Estimates for ideal, clean interfaces

Task: estimate the ML-r2SCAN+rVV10 result for a film of SrO2 (001) (I4/mmm) on BaSrTi2O6 (110) (I4mm) [perovskite (100)].
Answer: separation work 0.6 J/m^2

Q: What does ML-r2SCAN+rVV10 give for I4/mcm Hf2Si(211) on Fm-3m KBr(100) (remark: this method failed a lab check: work of separation)?
A: The separation work is 0.5 J/m^2.